These calculated values have been blurred a little, so none is exact

At the approximate HSE06 level, diffusion of interstitial Ar in germanium dioxide [P4<sub>2</sub>/mnm] (rutile, charge state 0) shows a migration barrier E<sub>m</sub> in the [0 0 1] direction of 0.3 eV.

According to approximate r2SCAN, Na migration by the vacancy mechanism in ZnO [P63mc] (wurtzite, on Zn's site, paired with a vacancy of Zn, charge -3) (remark: The guest and the vacancy have formal charges of one sign, so they may repel, and be kept together only by the definition) has a migration energy in the (0 0 1) plane of 0.76 eV.